Surrogate-model predictions

At the ML-estimated r2SCAN+rVV10 level, the Fm$\bar{3}$m HfO$_2$(111)/Ia$\bar{3}$ Dy$_2$O$_3$(110) interface shows a separation work of 1.6 J/m².
At the ML-estimated r2SCAN+rVV10 level, the Im$\bar{3}$m Mo(110)/R$\bar{3}$m KTbS$_2$(10$\bar{1}$4) interface (remark: this method failed a lab check: work of separation) shows a separation work of 1.7 J/m².
At the ML-estimated r2SCAN+rVV10 level, the Im$\bar{3}$m Nb(111)/Fm$\bar{3}$m K$_2$O(111) interface (remark: this method failed a lab check: work of separation) shows a separation work of 2.1 J/m².
At the ML-estimated r2SCAN+rVV10 level, I4/mmm NbGa3(001) on P-43m Cu3TaTe4(100) (remark: this method failed a lab check: work of separation) shows a separation work of 0.9 J/m².
According to ML-estimated r2SCAN+rVV10, P4/mmm CoPt(001) on P-421c Pd4Se(001) has a separation work of 3.8 J/m².
At the ML-estimated r2SCAN+rVV10 level, Pm-3m YZn(111) on Pm-3m HfIr3(111) shows a separation work of 3.8 J/m².
According to ML-estimated r2SCAN+rVV10, the Cmcm Pd$_3$S(001)/I4/mmm In(101) interface has a separation work of 2.7 J/m².
According to ML-estimated r2SCAN+rVV10, the P6$_3$/mmc K$_3$Sb(10$\bar{1}$0)/P2$_1$/c Sr$_2$B$_2$O$_5$(100) interface has a separation work of 0.4 J/m².